Surrogate-model predictions for materials that may not exist (not first-principles results):

We ran ML-DD-RSH-CAM with spin-orbit coupling on NaCd$_2$F$_5$ (Cmcm) and found that its predicted bandgap is 9.10 eV.
When CaZrSi$_2$Te$_2$O$_{13}$ (Cmc2$_1$) is calculated with ML-HSE06 hybrid DFT, the predicted bandgap is 4.21 eV.